Estimated by a model fitted to DFT

compound; theory; remark; work of separation [J/m²]
tetragonal Hf3Ge2(110)/half-Heusler NbFeSb(110) interface; estimated r2SCAN+rVV10; this method failed a lab check: work of separation; 3.47
SiC(110) (F-43m)/hexagonal MoTe2(0001) interface; estimated r2SCAN+rVV10; -; 0.5
delafossite PtCoO2(01-12)/γ-Ni(110) interface; estimated r2SCAN+rVV10; -; 2.81
orthorhombic CuSe2(010)/cubic TiN(100) interface; estimated r2SCAN+rVV10; -; 1.01
Ti2N(111) covered by CuZn(110); estimated r2SCAN+rVV10; this method has passed no lab check, and failed one on pairs that react; 2.56
B1 TbTe(100)/cubic KMgF3(100) interface; estimated r2SCAN+rVV10; this method failed a lab check: work of separation; 0.41
cubic YP(100)/cubic ScPdSb(100) interface; estimated r2SCAN+rVV10; this method failed a lab check: work of separation; 1.23
rhombohedral BiI3(0001)/orthorhombic Bi2SiO5(100) interface; estimated r2SCAN+rVV10; -; 0.26
cubic BeS(110)/half-Heusler LiAlSi(110) interface; estimated r2SCAN+rVV10; -; 0.38
kesterite-type Cu2ZnGeTe4(001)/cubic SrO(100) interface; estimated r2SCAN+rVV10; -; 0.9
cubic ZrN(100)/tetragonal Hf2Ge(101) interface; estimated r2SCAN+rVV10; -; 2.5
orthorhombic Cu2GeTe3(010)/C11b TaNi2(112) interface; estimated r2SCAN+rVV10; -; 2.45
hexagonal Ti3Se4(10-10)/orthorhombic Pd2B(110) interface; estimated r2SCAN+rVV10; -; 1.74
Ta-terminated Ta2B(001) covered by CoAl(110); estimated r2SCAN+rVV10; this method has passed no lab check, and failed one on pairs that react; 4.45
chalcopyrite CuInTe2(110)/chalcopyrite AgGaTe2(110) interface; estimated r2SCAN+rVV10; -; 0.88
hexagonal AlN(10-10)/orthorhombic Ca2Ge(001) interface; estimated r2SCAN+rVV10; -; 1.76
I-42d CuInS2(110) on Fm-3m Rb2Se(110); estimated r2SCAN+rVV10; -; 0.8
monoclinic YTaO4(010)/rhombohedral TlBiTe2(0001) interface; estimated r2SCAN+rVV10; -; 0.3
cubic InAs(110)/orthorhombic Y3TaO7(100) interface; estimated r2SCAN+rVV10; -; 0.84
hexagonal MoC(11-20)/hexagonal NbN(10-10) interface; estimated r2SCAN+rVV10; -; 3
P63/mmc Ta2AlC(0001) on I4/m Ga2Te5(101); estimated r2SCAN+rVV10; this method failed a lab check: work of separation; 3.07
Pnma IrSi(011) on Cmcm SrSn(010); estimated r2SCAN+rVV10; -; 1.52
CrB-type TaB(001)/tetragonal Zr2Ni(110) interface; estimated r2SCAN+rVV10; -; 4.74
cubic YMg(110)/tetragonal TaRu(101) interface; estimated r2SCAN+rVV10; -; 3.18
γ-Ni(100)/orthorhombic Ag2SO4(111) interface; estimated r2SCAN+rVV10; this method failed a lab check: work of separation; 1.51
Pnma PdGe(011) on Fm-3m VN(100); estimated r2SCAN+rVV10; -; 1.41
P42/mnm RuO2(101) on Fm-3m Pt(110); estimated r2SCAN+rVV10; -; 2.21
tetragonal AlInP2(100) [zincblende (110)]/cubic Mg2Ge(111) interface; estimated r2SCAN+rVV10; -; 0.88
rhombohedral Ti2O3(01-12)/cubic SrHg(111) interface; estimated r2SCAN+rVV10; -; 1.12
B1 NdSb(100)/hexagonal WC(10-10) interface; estimated r2SCAN+rVV10; -; 2.19
L12 Ni3Si(110)/tetragonal Mo5Si3(110) interface; estimated r2SCAN+rVV10; -; 5.22
ε-Cu15Si4(110)/NaCl-type KH(110) interface; estimated r2SCAN+rVV10; this method failed a lab check: work of separation; 1.05